Estimated by a model fitted to DFT

alpha-quartz SiO2 (P3221), F interstitial next to a vacancy left by a missing Si atom by estimated HSE06 (remark: shallow levels aren't counted) -> transition level above valence band (+1/0) 1.54 eV